Surrogate-model predictions

P42/mnm MgTa2O6(100) on Pmn21 Te2SO7(010); ML-estimated r2SCAN+rVV10; work of separation 0.46 J/m^2
Cr(110)/SnO(001); ML-estimated r2SCAN+rVV10 (remark: this method failed a lab check: a work of adhesion's change between two substrates); work of separation 1.62 J/m^2
Fd-3m YPt$_{2}$(111) deposited on P-3m1 SrMg$_{2}$N$_{2}$(0001); ML-estimated r2SCAN+rVV10 (remark: this method failed a lab check: work of separation); work of separation 1.7 J/m^2
Pnma LaRhO$_{3}$(110) deposited on R-3c InF$_{3}$(01-12); ML-estimated r2SCAN+rVV10; work of separation 1.3 J/m^2
P4/mbm Hf$_{3}$Ge$_{2}$(110) deposited on Pnma ZrGe(001); ML-estimated r2SCAN+rVV10; work of separation 2.84 J/m^2
P-3m1 Tm$_{2}$O$_{2}$S(0001) deposited on P6$_{3}$/m Si$_{3}$N$_{4}$(0001); ML-estimated r2SCAN+rVV10; work of separation 3.46 J/m^2
Cmcm ScGe2(010) on Cmce P(010); ML-estimated r2SCAN+rVV10 (remark: this method failed a lab check: work of separation); work of separation 1.46 J/m^2
Fm-3m TaC(100) on I4/mmm Rb2CaH4(001); ML-estimated r2SCAN+rVV10 (remark: this method failed a lab check: work of separation); work of separation 0.52 J/m^2
Fm-3m Ac(110) deposited on Pnma PtGe(101); ML-estimated r2SCAN+rVV10; work of separation 2.68 J/m^2
I4/mmm Mn$_{2}$Au(110) deposited on P6$_{3}$mc BeO(11-20); ML-estimated r2SCAN+rVV10 (remark: this method failed a lab check: work of separation); work of separation 0.77 J/m^2
I4/mmm Ba$_{2}$PbO$_{4}$(001) deposited on P6$_{3}$mc BeO(10-10); ML-estimated r2SCAN+rVV10; work of separation 1.41 J/m^2
P4/nmm SnO(001) deposited on I4/mmm Cs$_{2}$HgO$_{2}$(001); ML-estimated r2SCAN+rVV10; work of separation 0.2 J/m^2
Ta(110) on TaSi2(0001) (C40 structure); ML-estimated r2SCAN+rVV10 (remark: this method has passed no lab check, and failed one on pairs that react); work of separation 5.26 J/m^2
I4/mmm In(110) deposited on C2/m Ni$_{3}$Sn$_{4}$(001); ML-estimated r2SCAN+rVV10; work of separation 1.5 J/m^2
P2/c GdTaO$_{4}$(010) deposited on R-3m SmSI(0001); ML-estimated r2SCAN+rVV10; work of separation 0.26 J/m^2
P4/mmm NbIr(100) deposited on I4/mcm V$_{5}$Si$_{3}$(110); ML-estimated r2SCAN+rVV10; work of separation 5.29 J/m^2
P63/mmc Ti(10-11) on F-43m ZnS(100); ML-estimated r2SCAN+rVV10 (remark: this method failed a lab check: work of separation); work of separation 3.22 J/m^2
P6$_{3}$mc AlN(10-10) deposited on P2$_{1}$/c Ba$_{2}$TiO$_{4}$(001); ML-estimated r2SCAN+rVV10; work of separation 1.22 J/m^2
Pm-3m AuZn(100) on Pnma NiSi(011); ML-estimated r2SCAN+rVV10; work of separation 2.62 J/m^2
Rh(111)/WSi-terminated W$_{5}$Si$_{3}$(110); ML-estimated r2SCAN+rVV10 (remark: this method has passed no lab check, and failed one on pairs that react); work of separation 5.23 J/m^2
Cmcm ScSi(001) deposited on Fm-3m SrO(100); ML-estimated r2SCAN+rVV10 (remark: this method failed a lab check: work of separation); work of separation 1.13 J/m^2
CuZn(110)/BaO-terminated BaZrO$_{3}$(001); ML-estimated r2SCAN+rVV10 (remark: this method failed a lab check: a work of adhesion's change between two substrates); work of separation 0.81 J/m^2
P6$_{3}$/mcm Hf$_{5}$Ge$_{3}$(10-10) deposited on P4/mmm TiAl(110); ML-estimated r2SCAN+rVV10; work of separation 3.52 J/m^2
Pm-3m ScAl$_{3}$(110) deposited on Fm-3m BaO(100); ML-estimated r2SCAN+rVV10 (remark: this method failed a lab check: work of separation); work of separation 1.48 J/m^2
R-3m HgIn(10-14) deposited on F-43m SiGe(110); ML-estimated r2SCAN+rVV10 (remark: this method failed a lab check: work of separation); work of separation 1.61 J/m^2
I4$_{1}$md NbAs(103) deposited on Pm-3m CoGa(111); ML-estimated r2SCAN+rVV10; work of separation 3.03 J/m^2
P6$_{3}$/mmc La(0001) deposited on R-3m Bi$_{2}$Te$_{2}$Se(0001); ML-estimated r2SCAN+rVV10 (remark: this method failed a lab check: work of separation); work of separation 1.82 J/m^2
Pmmn Ag$_{3}$Sn(100) deposited on C2/m CuAl(001); ML-estimated r2SCAN+rVV10; work of separation 2.04 J/m^2
Fm-3m Ag(111) on R-3m CuRhO2(01-12); ML-estimated r2SCAN+rVV10 (remark: this method failed a lab check: work of separation); work of separation 1.57 J/m^2
I4/mcm Mo$_{5}$Ge$_{3}$(110) deposited on Fm-3m SrCl$_{2}$(110); ML-estimated r2SCAN+rVV10 (remark: this method failed a lab check: work of separation); work of separation 0.95 J/m^2
P-6m2 NbN(10-11) on Fm-3m GeTe(111); ML-estimated r2SCAN+rVV10 (remark: this method failed a lab check: work of separation); work of separation 2.39 J/m^2
Fm-3m Pt(100) deposited on P-3m1 MgCl$_{2}$(0001); ML-estimated r2SCAN+rVV10 (remark: this method failed a lab check: work of separation); work of separation 0.32 J/m^2